NaZnSnPS [R3m] / ML-r²SCAN+rVV10 / conduction-band effective mass: 0.3 m_e
Fe$_{3}$LiSe$_{4}$Tl [No. 6] / ML-r²SCAN / conduction-band effective mass: 7 m_e